Predictions of a model fitted to DFT for known or invented materials (not calculations).

When the (01-15) surface of Li3Al2RuO6 in R-3 is calculated with an ML model of the study of adsorption in HSE06+D4 (starting from r²SCAN's structures), the adsorption energy of CO by HSE06+D4 is -2.16 eV. When the (110) surface of LaPtBi in F4̄3m is calculated with ML-r2SCAN, the adsorption energy of OOH by r2SCAN is 2.24 eV. We ran ML-RPBE on the (0001) surface of VS in P3̄m1 and found that its adsorption energy of COOH by RPBE is -0.42 eV. We ran ML-RPBE on the (111) surface of Zr₂Ag in I4/mmm and found that its adsorption energy of H by RPBE is -0.88 eV. When the (20-1) surface of Ba7Sb4O in C2/m is calculated with ML-r2SCAN, the adsorption energy of Cl by r2SCAN is -2.29 eV. When the (0001) surface of Hf₂PC in P6₃/mmc is calculated with ML-RPBE, the adsorption energy of OH by RPBE is -2.24 eV. When the (001) surface of K₂CaSnSe₄ in I4̄2m is calculated with ML-RPBE, the adsorption energy of CO by RPBE is -0.26 eV. When the (110) surface of Al2WRe in Fm-3m is calculated with an ML model of the study of adsorption in HSE06 (starting from r²SCAN's structures), the adsorption energy of H by HSE06 is -0.82 eV. We ran an ML model of the study of adsorption in HSE06+D4 (starting from r²SCAN's structures) on the (110) surface of TiRh2Pt in P4/mmm and found that its adsorption energy of O by HSE06+D4 is -0.77 eV. When the (112) surface of LiBi3O8 in Immm is calculated with ML-RPBE, the adsorption energy of C by RPBE is 2.46 eV. When the (001) surface of KIrPtSiZn in Imm2 is calculated with ML-RPBE, the adsorption energy of N by RPBE is 1.54 eV. When the (210) surface of Ti₂CuBi₃ in P4̄m2 is calculated with ML-RPBE, the adsorption energy of H by RPBE is -0.28 eV. We ran ML-r2SCAN on the (111) surface of Hf₃NiOs₅Ru₁₅ in I4/mcm and found that its adsorption energy of N by r2SCAN is -1.63 eV. When the (112̄0) surface of Mg₆Zn₈As₄P₅Cl₉ in P3m1 is calculated with ML-BEEF-vdW, on RPBE's structures, the adsorption energy of H by BEEF-vdW is -0.04 eV. When the (130) surface of Ho₅ZnSe₄ in I4/m is calculated with ML-RPBE, the adsorption energy of O by RPBE is -1.69 eV. We ran an ML model of the study of adsorption in HSE06+D4 (starting from r²SCAN's structures) on the (010) surface of Co2Sn4O11 in P-1 and found that its adsorption energy of H by HSE06+D4 is -2.10 eV. We ran an ML model of the study of adsorption in HSE06+D4 (starting from r²SCAN+rVV10's structures) on the (011̄5) surface of Th₂ZrN₂ in R3̄m and found that its adsorption energy of CO by HSE06+D4 is -2.89 eV. We ran ML-r2SCAN on the (001) surface of TaMoZn₂ in Amm2 and found that its adsorption energy of C by r2SCAN is 1.87 eV. We ran ML-BEEF-vdW, on RPBE's structures on the (001) surface of Nb₇Cr in I4/mmm and found that its adsorption energy of OH by BEEF-vdW is -1.69 eV. We ran ML-r2SCAN on the (310) surface of La₅CsSe₄ in I4/m and found that its adsorption energy of H by r2SCAN is -0.61 eV. We ran ML-r2SCAN on the (111) surface of Ni₃Mg in Pm3̄m and found that its adsorption energy of NH3 by r2SCAN is -0.82 eV. We ran ML-RPBE on the (112) surface of FePd₂Pt in P4/mmm and found that its adsorption energy of H by RPBE is -0.36 eV. We ran ML-r2SCAN on the (211) surface of Ca₃Mg₂Ag₃ in P4/mmm and found that its adsorption energy of S by r2SCAN is -2.99 eV. When the (011̄11) surface of Co₂Ni₅Ga₄As₄ in R3̄m is calculated with an ML model of the study of adsorption in HSE06+D4 (starting from r²SCAN+rVV10's structures), the adsorption energy of C by HSE06+D4 is 2.99 eV.